Read every value below as a machine-learned estimate of what the stated method would give, not as a calculation or measurement. Some random noise has been added.

In the case of the Sb_Se–Fe_i complex in ZnSe, the binding energy (positive if they attract) (between neutral defects) from ML-predicted DFT-HSE06 is about 2.4 eV.
At the ML-predicted DFT-HSE06 level, the binding energy for neutral pair from neutral constituents (positive = bound) for Mn on In's site next to N on As's site in CuAu-I ordered InGaAs2 (P-4m2, an ordered alloy) is 0.4 eV.
For a defect pair in single-layer WSe$_2$ with the Ag-on-W substitution next to a single Br atom replacing Se (remark: all defects neutral), we find the ML-predicted DFT-HSE06 defect-defect binding energy to be about 2.4 eV.
Entry for Nb on B's site next to interstitial Cu in cubic BAs (F-43m): ML-predicted DFT-HSE06 pairing energy for neutral pair from neutral constituents (energy released on pairing) = 2.4 eV.
The association energy (neutral pair from neutral constituents, positive = bound) obtained with ML-predicted DFT-HSE06 for the Sb_O–Sn_Sc center in cubic scandium sesquioxide (Ia-3) is 3.2 eV.
Entry for the 1NN complex of the N adatom with an added C atom on top of the layer in single-layer MoS$_2$: ML-predicted DFT-HSE06 pair binding energy (neutral charge states, negative if unbound) = 2.1 eV.
